Estimates from a network trained on simulations for known or invented materials (not first-principles results):

Li2MgBr4 [Cmmm], Cr on Mg's site by ML-r2SCAN with HSE06 band edges (remark: further charges may be stable) → transition level above valence band (0/-1) 4.7 eV
MoCoFe [Pnma, orthorhombic] by ML-r2SCAN meta-GGA → phonon-limited resistivity at 300 K 55 μΩ cm